{"formula": "TlCuTiS₃", "sg": "Cmcm", "xc": "ML-GW (G0W0 from r²SCAN)", "estimated energy gap [eV]": 0.72}
{"formula": "Cs₃TaSe₂Te₂", "sg": "Fmm2", "xc": "ML-HSE06+D3", "estimated energy gap [eV]": 2.58}
{"formula": "Bi₁₄WO₂₄", "sg": "Cm", "xc": "ML-HSE06", "estimated energy gap [eV]": 3.35}
{"formula": "La₃CoWO₆S₃", "sg": "P6₃/m", "xc": "ML-HSE06", "estimated energy gap [eV]": 1.98}
{"formula": "Ca₂AgO₂Cl", "sg": "R-3m", "xc": "ML-DD-r²SCANH with spin-orbit coupling", "estimated energy gap [eV]": 5.36}
{"formula": "SnAl₂Cr₃S₈", "sg": "R3m", "xc": "ML-HSE06", "estimated energy gap [eV]": 0.45}
{"formula": "Y₄N₂S₃", "sg": "C2/m", "xc": "ML-HSE06", "estimated energy gap [eV]": 2.62}
{"formula": "Zr₅ZnSi₃", "sg": "P6₃/mcm", "xc": "ML-HSE06", "estimated energy gap [eV]": 0.00}
{"formula": "C2H6ClN5", "sg": "P212121", "xc": "ML-HSE06", "estimated energy gap [eV]": 5.72}
{"formula": "Sc₅Sb", "sg": "C222", "xc": "ML-HSE06", "estimated energy gap [eV]": 0.00}
{"formula": "MgHgZn₂S₄", "sg": "I-4", "xc": "ML-HSE06", "estimated energy gap [eV]": 2.65}
{"formula": "Cs₃CaCe₂S₆", "sg": "C2/m", "xc": "ML-HSE06", "estimated energy gap [eV]": 0.00}
{"formula": "SrFe₈Cu₂SiTe₆S₆", "sg": "P-1", "xc": "ML-HSE06 with spin-orbit coupling", "estimated energy gap [eV]": 1.15}
{"formula": "K₂LiInCl₆", "sg": "P-3m1", "xc": "ML-HSE06", "estimated energy gap [eV]": 4.87}
{"formula": "Mn₃O(PO₄)₃", "sg": "P2₁/m", "xc": "ML-HSE06", "estimated energy gap [eV]": 1.73}
{"formula": "BSe2F3", "sg": "C2/c", "xc": "ML-HSE06", "estimated energy gap [eV]": 2.14}
{"formula": "TlAl₅S₈", "sg": "Cm", "xc": "ML-HSE06", "estimated energy gap [eV]": 3.80}
{"formula": "perovskite CaPbO₃", "xc": "an ML model of an optimally tuned hybrid with spin-orbit coupling", "estimated energy gap [eV]": 2.16}
{"formula": "Zr₃AgSe₂", "sg": "C2/m", "xc": "ML-HSE06", "estimated energy gap [eV]": 0.00}
{"formula": "BiHg₂Se₄", "sg": "P4/nnc", "xc": "ML-HSE06", "estimated energy gap [eV]": 0.93}
{"formula": "MnPd₃O₈", "sg": "Pa-3", "xc": "ML-GW (G0W0 from r²SCAN)", "estimated energy gap [eV]": 1.06}
{"formula": "Mg3ZnSc8Se16", "sg": "R3m", "xc": "ML-HSE06", "estimated energy gap [eV]": 1.83}
{"formula": "Zn2In2O5", "sg": "Cm", "xc": "ML-HSE06", "estimated energy gap [eV]": 2.23}
{"formula": "SrBi₂NiSe₅", "sg": "P2₁/c", "xc": "ML-HSE06", "estimated energy gap [eV]": 1.40}
{"formula": "Rb₃La₉Lu₄V₂O₂₆", "sg": "P-1", "xc": "ML-GW (G0W0 from r²SCAN)", "estimated energy gap [eV]": 4.11}
{"formula": "BaNi(GeO₃)₂", "sg": "R-3", "xc": "ML-HSE06", "estimated energy gap [eV]": 4.75}
{"formula": "LaGeSe₃", "sg": "P-31m", "xc": "ML-GW (G0W0 from HSE06)", "estimated energy gap [eV]": 2.60}
{"formula": "CsGa₅Sb₄Se₂", "sg": "I-4m2", "xc": "ML-HSE06", "estimated energy gap [eV]": 0.89}
{"formula": "HgAl₄As₄S", "sg": "R3m", "xc": "ML-HSE06", "estimated energy gap [eV]": 1.98}
{"formula": "Zn₄S₃Cl₂", "sg": "Cmc2₁", "xc": "ML-HSE06", "estimated energy gap [eV]": 3.75}
{"formula": "SV₂ZrO₆", "sg": "R3", "xc": "ML-HSE06", "estimated energy gap [eV]": 1.98}
{"formula": "Cs₆K₂Rb₂PaTe₇", "sg": "I-42m", "xc": "ML-HSE06", "estimated energy gap [eV]": 1.97}